Ta2Pd3Al (Cm)
functional: ML-r2SCAN
bulk modulus: 204 GPa

Tl5GaCl8 (Pbca)
functional: ML-r2SCAN+rVV10
hole mass: 2.1 m_e

ZrSc3VIn3Ni3 (Cmmm)
functional: ML-r2SCAN
plasma frequency: 2.1 eV

NaCl(100)/KInTe2(211) heterointerface
functional: ML-r2SCAN+rVV10 with HSE06 band edges
valence offset (film less substrate): -3.1 eV